Surrogate-model predictions

We ran ML-r2SCAN+rVV10 on Fm-3m Na2Te(111) on Fm-3m PbSe(110) and found that its work of separation per unit area is 0.4 J m-2.
We ran ML-r2SCAN+rVV10 on P4/nmm CaHI(001) on P63mc GaN(11-20) and found that its work of separation per unit area is 0.3 J m-2.
We ran ML-r2SCAN+rVV10 on hexagonal Ti2AlN(0001)/orthorhombic Ag3Sn(100) and found that its work of separation per unit area is 3.7 J m-2.
We ran ML-r2SCAN+rVV10 on Pmmn CuTe(001) on Pbam Ti9Se2(010) and found that its work of separation per unit area is 1.1 J m-2.
We ran ML-r2SCAN+rVV10 on tetragonal In(001)/orthorhombic V2C(111) and found that its work of separation per unit area is 2.5 J m-2.
When P63/mmc Ti2AlN(0001) on P21/c Ba2Bi2O5(100) is calculated with ML-r2SCAN+rVV10 (remark: this method failed a lab check: work of separation), the work of separation per unit area is 2.7 J m-2.
When orthorhombic TaB(010)/trigonal Ni2In3(0001) is calculated with ML-r2SCAN+rVV10, the work of separation per unit area is 3.6 J m-2.
When W(111) [Im-3m]/cubic Al(111) is calculated with ML-r2SCAN+rVV10, the work of separation per unit area is 4.3 J m-2.